LiAsAuO4 (No. 1) was studied in ML-r2SCAN shifted to the HSE06 gap, where its Vd equals 8.2.
Within ML-DFT (r2SCAN), Eu2Ra2Ge2O (No. 99) is found to have a net magnetization of 0.861 μB/atom.
Within ML-DFT (r2SCAN), Mn4P6N12S (I-43m) (at 300 K) is found to have a percent of heat-carrying phonon scattering due to four-phonon processes of 4.36.
Within ML-r2SCAN with HSE06 band edges, interstitial H in Sr2BN2F (No. 62) (in the growth that favours it most) (remark: further charges may be stable) is found to have a defect formation energy at the valence band maximum (q = -1) of 3.82 eV.